compound  symmetry  theory  result
La2Pt3AgRe4  C2/m  ML-r2SCAN meta-GGA  plasma energy ħω_p 2.66 eV
Ti4MnFe3Pt24  P4/mmm  ML-r2SCAN meta-GGA  plasma energy ħω_p 3.00 eV
Ti3Pd5  P4/mmm  ML-r2SCAN meta-GGA  plasma energy ħω_p 3.48 eV
Ca2Au4In3  Cmmm  ML-r2SCAN meta-GGA  plasma energy ħω_p 5.02 eV
Ti2MoAs5  C2/m  ML-r²SCAN+rVV10  plasma energy ħω_p 2.32 eV
Hf2AlRh9  P4/mmm  ML-r2SCAN meta-GGA  plasma energy ħω_p 5.00 eV
Y3CuPd3  Imm2  ML-r2SCAN meta-GGA  plasma energy ħω_p 3.65 eV
Mg3AgB4  P-6m2  ML-r²SCAN, from the Fermi surface  direction-averaged plasma frequency 5.27 eV
Ga2Ni2Sn4Pd15Rh  P1  ML-r2SCAN meta-GGA  plasma energy ħω_p 2.94 eV
MgNi3As2  C2/m  ML-r2SCAN meta-GGA  plasma energy ħω_p 2.98 eV
Sc2AuV  Fm-3m  ML-r2SCAN meta-GGA  plasma energy ħω_p 3.00 eV
Ni2Pt  Fm-3m  ML-r2SCAN meta-GGA  plasma energy ħω_p 6.89 eV
Ba2NiRh  Amm2  ML-r2SCAN meta-GGA  plasma energy ħω_p 2.44 eV
Sc3Rh12Ga  P4/mmm  ML-r2SCAN meta-GGA  plasma energy ħω_p 4.44 eV
NiAg2Zn3  Cmmm  ML-r2SCAN meta-GGA  plasma energy ħω_p 7.44 eV
Cu3KNp2Te6  C2/m  ML-r2SCAN meta-GGA  plasma energy ħω_p 1.13 eV
RhNi6  P4/mmm  ML-r2SCAN meta-GGA  plasma energy ħω_p 6.27 eV
SrPtP2  P2/m  ML-r2SCAN meta-GGA  plasma energy ħω_p 1.76 eV
Pr5Y4ScNi6Pb3  P-3m1  ML-r2SCAN meta-GGA  plasma energy ħω_p 2.17 eV
Ba3YbTa2O9  P-3m1  ML-r²SCAN, from the Fermi surface  direction-averaged plasma frequency 0.98 eV
OCuAl2  Fm-3m  ML-r2SCAN meta-GGA  plasma energy ħω_p 5.96 eV
Y3RhC4  C2/m  ML-r2SCAN meta-GGA  plasma energy ħω_p 2.06 eV
BaAl2Zn8In4  R-3m  ML-r2SCAN meta-GGA  plasma energy ħω_p 5.22 eV
Ca5Sc3Zn2Ga11Rh12  R3m  ML-r2SCAN meta-GGA  plasma energy ħω_p 2.93 eV